Formula & Symmetry & System & Method & Remark & Result \\
\hline
MgSc2ZrO6 & R3 & Al on Mg's site, in the growth that favours it most & ML-r2SCAN with HSE06 band edges & further charges may be stable & formation energy ΔEf with the Fermi level at the center of the bandgap -0.82 eV \\
Ca2InSbO6 & No. 12 & H interstitial defect & an ML model of the study of a defect (r2SCAN, against HSE06's band edges) & further charges may be stable & defect formation enthalpy at mid-gap EF under the growth conditions most favourable to the defect 0.14 eV \\
KNaCu6S4 & No. 164 & K interstitial, at the defect's most favorable μ limit & ML-r2SCAN+rVV10 with HSE06 band edges & further charges may be stable & formation energy ΔEf with the Fermi level at the center of the bandgap 1.69 eV \\
Zn4Te3Se & No. 215 & H interstitial defect & an ML model of the study of a defect (r2SCAN+rVV10, against HSE06's band edges) & further charges may be stable & defect formation enthalpy at mid-gap EF under the growth conditions most favourable to the defect 2.13 eV \\
CaF2 & No. 225 & Mo-for-F substitution, at the defect's most favorable μ limit & ML-r2SCAN with HSE06 band edges & further charges may be stable & formation energy ΔEf with the Fermi level at the center of the bandgap 3.41 eV \\
MgCdSi2P4 & No. 82 & O interstitial defect & an ML model of the study of a defect (r2SCAN, against HSE06's band edges) & further charges may be stable & defect formation enthalpy at mid-gap EF under the growth conditions most favourable to the defect 2.29 eV \\
Ba2Zn3Ga2O8 & No. 6 & O monovacancy, at the defect's most favorable μ limit & ML-r2SCAN with HSE06 band edges & further charges may be stable & formation energy ΔEf with the Fermi level at the center of the bandgap 0.41 eV \\
Ga4GeSb2Se & No. 121 & P-for-Ge substitution & an ML model of the study of a defect (r2SCAN, against HSE06's band edges) & further charges may be stable & defect formation enthalpy at mid-gap EF under the growth conditions most favourable to the defect 0.68 eV \\
WS2 & P63/mmc & Zr on W's site & an ML model of the study of a defect (r2SCAN+rVV10, against HSE06's band edges) & further charges may be stable & defect formation enthalpy at mid-gap EF under the growth conditions most favourable to the defect 1.34 eV \\
Cu3TaTe4 & No. 215 & H interstitial defect & an ML model of the study of a defect (r2SCAN+rVV10, against HSE06's band edges) & further charges may be stable & defect formation enthalpy at mid-gap EF under the growth conditions most favourable to the defect 1.79 eV \\
KSb & P21/c & Sn on Sb's site, in the growth that favours it most & ML-r2SCAN+rVV10 with HSE06 band edges & further charges may be stable & formation energy ΔEf with the Fermi level at the center of the bandgap 0.53 eV \\
NaLaGa4Te8 & No. 70 & antisite La on the Na sublattice, at the defect's most favorable μ limit & ML-r2SCAN with HSE06 band edges & further charges may be stable & formation energy ΔEf with the Fermi level at the center of the bandgap 0.18 eV \\
BaMgO2 & No. 63 & La-for-Ba substitution, at the defect's most favorable μ limit & ML-r2SCAN with HSE06 band edges & further charges may be stable & formation energy ΔEf with the Fermi level at the center of the bandgap -1.09 eV \\
orthorhombic Bi2SiO5 & No. 36 & Tl-for-Bi substitution, at the defect's most favorable μ limit & ML-r2SCAN with HSE06 band edges & further charges may be stable & formation energy ΔEf with the Fermi level at the center of the bandgap 0.96 eV \\
Ca2SiO4 & I4/mmm & interstitial H & an ML model of the study of a defect (r2SCAN, against HSE06's band edges, with one trapped carrier's self-interaction removed) & further charges may be stable & defect formation enthalpy at mid-gap EF under the growth conditions most favourable to the defect 2.14 eV \\
KHoS2 & No. 166 & K interstitial, at the defect's most favorable μ limit & ML-r2SCAN+rVV10 with HSE06 band edges & further charges may be stable & formation energy ΔEf with the Fermi level at the center of the bandgap 1.06 eV \\